Surrogate-model predictions

Task: estimate the ML-predicted HSE06 result for a nearest-neighbor pair of substitutional tin on the aluminum sublattice and a beryllium atom occupying an aluminum site in α-Al2O3 [R-3c] (remark: shallow levels aren't counted).
Answer: thermodynamic +1/0 level above the valence band 0.69 eV

Q: What does ML-estimated HSE06 give for interstitial Fe paired with a Ti atom at an interstitial site in rutile (TiO2) (remark: shallow levels aren't counted)?
A: The thermodynamic +5/+4 level above the valence band is 2.48 eV.